Calculated results with some random noise added

Task: estimate the approximate r2SCAN result for the 0 state of Pt on interstitial sites in monoclinic ZrO2 (remark: The lowest form's or the saddle's largest moves, in the smaller cell and then in HSE06, add up to over 0.8 Å, so HSE06's value is less sure).
Answer: diffusion barrier (within the (1 0 0) plane) 2.68 eV